Formula; Space group; Case; Functional; Remark; Result
trigonal Ba3YZr2O9; P-3m1, trigonal; V_O migration, path: the easiest; ML-r²SCAN on a learned potential's paths; -; activation barrier for hopping 0.86 eV
KNbO3/AgSbO3 interface, strained to SrTiO3 (001); -; -; an ML model of a dielectric-dependent hybrid with spin–orbit coupling; this method failed a lab check; conduction band step from KNbO3 to AgSbO3 -1.40 eV
InAs0.0625P0.9375/In0.8125Ga0.1875As0.8125P0.1875 on GaSb(001); -; -; ML-HSE06 with spin–orbit coupling; this method failed a lab check; conduction band step from InAs0.0625P0.9375 to In0.8125Ga0.1875As0.8125P0.1875 -0.34 eV
Sr2ScGa5S11; C2/c; at 300 K; ML-DFT (r2SCAN); -; isotopically pure lattice thermal conductivity 1.28 W/(m K)
triclinic BaY2AlCuO6; P1, triclinic; -; ML-hybrid DFT (HSE06); -; estimated VBM–CBM gap 3.87 eV
rhombohedral Rb2AgInF6; R3, rhombohedral; -; ML-DFT (r2SCAN); -; electron effective mass m* 0.54 mₑ
tetragonal Sr2SnO4; I4/mmm, tetragonal; -; ML-r²SCAN+U; without LO-TO splitting; highest-frequency Γ mode without LO–TO splitting 697 cm⁻¹
trigonal Sc3InSe6; P3m1, trigonal; -; ML-DFT (r2SCAN); -; E_f -1.61 eV atom⁻¹
ZnAlAsSe; R3m; Al and Zn on each other's sites, charge: 0; ML-DFT (r2SCAN); -; energy required to interchange two atoms on nearby lattice sites 0.44 eV
triclinic Ac5Sb6P9Rh5; P1, triclinic; -; an ML model of the bands' velocities (r²SCAN, with PBEsol's spin-orbit correction); -; Drude plasma frequency calculated with r2SCAN 2.02 eV
monolayer MoSe2 on VS2; -; -; ML-r²SCAN+rVV10 with HSE06 band edges; this method failed a lab check; n-type SBH 1.51 eV
La31Sn16Sb32; Cm; -; ML-DFT (r2SCAN); -; shear elastic modulus 31.1 GPa
tetragonal La2FePtW4O13; P-42m, tetragonal; -; ML-r²SCAN+U; -; electron effective mass m* 3.1 mₑ
orthorhombic Cd2MnO4; Imma, orthorhombic; Cl-on-O substitution (Cl_O), under the most favorable growth conditions for the defect; ML-r²SCAN with HSE06 band edges; further charges may be stable; defect formation energy at mid-gap 0.78 eV
cubic Ce; Im-3m, cubic; dilute Ta impurity; ML-DFT (r2SCAN); -; enthalpy of dissolution of the solute from its elemental form 1.36 eV
hexagonal Mg5Ir2; P6_3/mmc, hexagonal; -; ML-DFT (r2SCAN); -; bare plasma frequency ωpl 3.68 eV
amorphous silicon scandium oxynitride (Si0.81Sc0.19O1.117N0.526); -; -; ML-DFT (r2SCAN); a learned potential made the glass; estimated band gap including tail states 3.21 eV
amorphous indium-tantalum-tellurium (60 at.% In, 20 at.% Ta and 20 at.% Te); -; -; ML-r²SCAN+rVV10; a learned potential made the glass; E-modulus 47.3 GPa
CoMnF6; P-1; neutral F vacancy, F-rich; ML-r²SCAN+U; -; energy of formation 3.33 eV
amorphous Fe0.62Ta0.27P0.11 alloy; -; -; ML-DFT (r2SCAN); "a learned potential made the glass; the modulus is about 15% above a fully relaxed glass's"; E-modulus 158 GPa
Ba2CaAlO4F; Ima2; (010) surface; ML-DFT (r2SCAN); -; surface formation energy 0.86 J m⁻²
amorphous Sb43Y40Sc12Ti5 oxide; -; -; an ML model of a learned potential; -; dens. 4.76 g/cc
Sr3Ce2ThN6; P1; -; ML-DFT (r2SCAN); -; mh* 1.62 mₑ
trigonal Zn18Ga12Cu2Ir5Ru3; P3m1, trigonal; -; ML-DFT (r2SCAN); -; bare plasma frequency ωpl 3.68 eV
tetragonal Hf2Ni2Pt2InSc; P-4m2, tetragonal; -; ML-DFT (r2SCAN); -; bulk modulus B0 167 GPa
a-Nb0.67La0.3P0.03O2.2; -; -; ML-DFT (r2SCAN); a learned potential made the glass; ε(0) 21.9
cubic Fr3RhH6; Fm-3m, cubic; (111) surface; ML-r²SCAN+rVV10; -; ionization energy 3.17 eV
NbAu2/β-Ga2O3(001) stack; -; -; ML-r²SCAN with HSE06 band edges; this method failed a lab check; n-type SBH 0.15 eV
HfSiO4(100) (zircon type) covered by Zr(0001); -; -; ML-r²SCAN+rVV10 with HSE06 band edges; -; n-type SBH 2.19 eV
P-3m1 CaMg2As2(10-11) on R-3m AgInO2(01-12); -; -; ML-r²SCAN+rVV10 with HSE06 band edges; -; valence band step from AgInO2 to CaMg2As2 1.49 eV
orthorhombic SrGeTe2; Pnma, orthorhombic; Ge vacancy (V_Ge); ML-r²SCAN+rVV10 with HSE06 band edges; further charges may be stable; acceptor ionization energy (0/-) 0.19 eV
a-Hf0.42Y0.24Al0.17Ta0.17O1.88; -; -; ML-r²SCAN+rVV10; a learned potential made the glass; dens. 7.45 g/cc